Machine-learning estimates, not calculations

Q: What does ML-predicted r²SCAN+rVV10 give for Pnma Cr3C(011) on P21/c Sr2B2O5(001) (remark: this method failed a lab check: work of separation)?
A: The ideal work of separation (W_sep) is 2 J/m^2.

Task: estimate the ML-predicted r²SCAN+rVV10 result for hexagonal Hf5Ge3(10-10) deposited on hexagonal Ta2GaC(0001).
Answer: ideal work of separation (W_sep) 4.5 J/m^2

Task: estimate the ML-predicted r²SCAN+rVV10 result for R-3c Ga2O3(01-12) on Pmmn CrSBr(001).
Answer: ideal work of separation (W_sep) 0.3 J/m^2

Task: estimate the ML-predicted r²SCAN+rVV10 result for tetragonal TiAlN2(110) [rock salt (100)] deposited on orthorhombic LaAsTe(100) (remark: this method failed a lab check: work of separation).
Answer: ideal work of separation (W_sep) 0.6 J/m^2

Task: estimate the ML-predicted r²SCAN+rVV10 result for orthorhombic InI(010) deposited on cubic Ge(111).
Answer: ideal work of separation (W_sep) 0.8 J/m^2

Task: estimate the ML-predicted r²SCAN+rVV10 result for P63mc CdBr2(0001) on Pnma BaCu2Se2(101).
Answer: ideal work of separation (W_sep) 0.4 J/m^2

Task: estimate the ML-predicted r²SCAN+rVV10 result for tetragonal MoB(001) deposited on tetragonal Fe2B(001).
Answer: ideal work of separation (W_sep) 6.2 J/m^2

Task: estimate the ML-predicted r²SCAN+rVV10 result for cubic SrHg(100) deposited on cubic CsAu(110) (remark: this method failed a lab check: work of separation).
Answer: ideal work of separation (W_sep) 0.9 J/m^2

Task: estimate the ML-predicted r²SCAN+rVV10 result for cubic Bi4Si3O12(110) deposited on HfO2(110) [Pca2_1].
Answer: ideal work of separation (W_sep) 1.8 J/m^2

Q: What does ML-predicted r²SCAN+rVV10 give for cubic Mo(100) deposited on cubic Rb2S(111) (remark: this method failed a lab check: work of separation)?
A: The ideal work of separation (W_sep) is 0.7 J/m^2.

Task: estimate the ML-predicted r²SCAN+rVV10 result for cubic ScNi2(111) deposited on cubic HfC(100).
Answer: ideal work of separation (W_sep) 3 J/m^2

Task: estimate the ML-predicted r²SCAN+rVV10 result for monoclinic TaAs2(20-1) deposited on cubic Na(110).
Answer: ideal work of separation (W_sep) 1.5 J/m^2

Task: estimate the ML-predicted r²SCAN+rVV10 result for cubic Ag2O(100) deposited on trigonal Nd2O3(0001).
Answer: ideal work of separation (W_sep) 1.3 J/m^2

Q: What does ML-predicted r²SCAN+rVV10 give for rhombohedral Ni3S2(10-11) deposited on tetragonal Zr5Te4(100)?
A: The ideal work of separation (W_sep) is 0.6 J/m^2.

Task: estimate the ML-predicted r²SCAN+rVV10 result for cubic Ni3Si(110) deposited on trigonal AlPO4(10-10) (remark: this method failed a lab check: work of separation).
Answer: ideal work of separation (W_sep) 0.9 J/m^2

Q: What does ML-predicted r²SCAN+rVV10 give for P212121 BaSiO3(001) on R-3 La4Ti3O12(01-12)?
A: The ideal work of separation (W_sep) is 1.2 J/m^2.

Task: estimate the ML-predicted r²SCAN+rVV10 result for cubic SrTl(110) deposited on cubic CoGa(110).
Answer: ideal work of separation (W_sep) 2 J/m^2

Q: What does ML-predicted r²SCAN+rVV10 give for orthorhombic CuSe2(010) deposited on cubic FeSi(110) (remark: this method failed a lab check: work of separation)?
A: The ideal work of separation (W_sep) is 1.8 J/m^2.

Task: estimate the ML-predicted r²SCAN+rVV10 result for P21/m Pt6Si5(001) on Fm-3m Ca(111).
Answer: ideal work of separation (W_sep) 2.9 J/m^2

Task: estimate the ML-predicted r²SCAN+rVV10 result for hexagonal NbAu2(11-20) deposited on orthorhombic CdP2(100) (remark: this method failed a lab check: work of separation).
Answer: ideal work of separation (W_sep) 1.5 J/m^2

Task: estimate the ML-predicted r²SCAN+rVV10 result for P63/mmc TaS2(0001) on Pnnm RuP2(010) (remark: this method failed a lab check: work of separation).
Answer: ideal work of separation (W_sep) 0.7 J/m^2

Task: estimate the ML-predicted r²SCAN+rVV10 result for Pm-3n V3Ge(100) on Pm-3m TiRe(100).
Answer: ideal work of separation (W_sep) 5.8 J/m^2

Q: What does ML-predicted r²SCAN+rVV10 give for tetragonal Mo2N(001) deposited on orthorhombic KAs(001) (remark: this method failed a lab check: work of separation)?
A: The ideal work of separation (W_sep) is 0.5 J/m^2.

Q: What does ML-predicted r²SCAN+rVV10 give for hexagonal Co(10-11) deposited on tetragonal TiSb2(112)?
A: The ideal work of separation (W_sep) is 3 J/m^2.